Within ML-r2SCAN+rVV10 with HSE06 band edges, an Au(001) coating on ilmenite-structured MgTiO₃(0001) is found to have an electron barrier of 3.06 eV. an Ag(001) coating on β-YF3-structured YF₃(010) was studied in ML-r2SCAN+rVV10 with HSE06 band edges, where its electron barrier equals 3.53 eV.